ML estimates for materials that may not exist (not calculations).

(110) Y$_{2}$MnBBi surface (No. 35) by ML-DFT (r2SCAN) → work function 3.39 eV